Nd₃CoNiGe₆Pd₁₂ [P4/mmm, No. 123] was studied in ML-r2SCAN, where its reflectivity (633 nm) equals 56 %. Sr₂PtGa₁₀ [I4/mmm, No. 139] was studied in ML-r2SCAN, where its reflectivity (633 nm) equals 56 %. Within ML-r2SCAN, Rh₄SiB [Pnma, No. 62] is found to have a reflectivity (633 nm) of 60 %. Within ML-r2SCAN, Ag3Au12Si [P4/mmm] is found to have a reflectivity (633 nm) of 81 %.